Surrogate-model predictions

Li2Se(110) with a NiSi(111) overlayer; ML-r²SCAN+rVV10 (remark: this method failed a lab check: work of separation); work of separation 1.29 J/m²
P6222 NbGe2(10-11) on P6/mmm YGa2(11-20); ML-r²SCAN+rVV10; work of separation 2.36 J/m²
AlB2-type YSi2(11-20) with a NbAu2(11-20) overlayer; ML-r²SCAN+rVV10; work of separation 2.64 J/m²
P21/m TaS3(10-1) on P63/mmc Zn(0001); ML-r²SCAN+rVV10; work of separation 0.38 J/m²
WSi2(101) with a TaRu(101) overlayer; ML-r²SCAN+rVV10; work of separation 4.39 J/m²
Fm-3m HfN(100) on F-43m AgI(100); ML-r²SCAN+rVV10 (remark: this method failed a lab check: work of separation); work of separation 0.92 J/m²
interface between Ti(0001) and PdSi(111) (MnP type); ML-r²SCAN+rVV10 (remark: this method has passed no lab check, and failed one on pairs that react); work of separation 4.06 J/m²
NaMgAs(001) with a TaN(10-10) (P-6m2) overlayer; ML-r²SCAN+rVV10 (remark: this method failed a lab check: work of separation); work of separation 0.59 J/m²
NaCl(100) with a PdSb2(100) overlayer; ML-r²SCAN+rVV10 (remark: this method failed a lab check: work of separation); work of separation 0.2 J/m²
InS(101) with a CuSe2(001) overlayer; ML-r²SCAN+rVV10 (remark: this method failed a lab check: work of separation); work of separation 0.46 J/m²
WSe2(0001) with a MoC(10-11) overlayer; ML-r²SCAN+rVV10 (remark: this method failed a lab check: work of separation); work of separation 0.93 J/m²
Pnma YCuS2(001) on P63mc ZnS(0001)A; ML-r²SCAN+rVV10; work of separation 0.95 J/m²